These calculated values have been blurred a little, so none is exact.

In the case of Si-site S at the junction of amorphous Hf₀.₅₀Si₀.₅₀ with Si (sample no. 4, layer 1, site no. 1, local environment: 1 Hf, 4 Si), the electron barrier height shift from approximate HSE06 with spin–orbit coupling is -0.13 eV.
Method: approximate r2SCAN (Ansatz, on VASP's structure, k points: 4); property: electron barrier height shift; structure: an amorphous Ti₀.₅₀(Si,Ge)0.50 contact to Si₀.₅Ge₀.₅ with P replacing Ge at film site 11 (neighbors: 6 Ti + 2 Si, sample 10); value: about 0.07 eV.
Question: For As for Si in plane 3 (site 1, with 4 Si as neighbours) at a contact of amorphous Ti0.50Si0.50 on Si, sample 14, what is the electron barrier height shift in approximate r2SCAN (VASP, relaxed)? Answer: -0.12 eV.
According to approximate HSE06 with spin–orbit coupling, the electron barrier height shift for P_Si at the a-Ti₀.₅₀(Si,Ge)0.50/Si₀.₅Ge₀.₅ contact (sample 7, plane 3, site 1, neighbours: 3 Ge, 1 Si) equals -0.85 eV.
